Neural-network predictions for materials that may not exist (not calculations).

crystal  theory  valence band lineup (film measured from the substrate) [eV]
P42/nmc HfO2(001) on F-43m BP(100)  ML-r2SCAN+rVV10 with HSE06 band edges  -4.17